- Ca2In9Ge (#123): ML-r²SCAN imaginary dielectric function ε2 (interband only) at 3 eV 6.02
- FrUO3F (#11): ML-r²SCAN shifted to the HSE06 gap + SOC Abbe number (νd) 23.3
- Os2AlSi3B24 (#31): ML-r²SCAN mass density 4.61 g/cm3
- CaNb2In2 (#12): ML-r²SCAN imaginary dielectric function ε2 (interband only) at 1 eV 31.3